Properties predicted by machine learning for real and hypothetical materials (not calculations):

We ran ML-r2SCAN+rVV10 with HSE06 band edges on a TaN(10$\bar{1}$1) (P$\bar{6}$2m)/trigonal CaI$_{2}$(0001) stack (remark: this method failed a lab check) and found that its barrier height Φ$_{Bn}$ is 0.91 eV. We ran ML-r2SCAN+rVV10 with HSE06 band edges on Pm-3m CoGa(110) on R3m GeTe(11-20) (remark: this method failed a lab check) and found that its barrier height Φ$_{Bn}$ is 0.51 eV.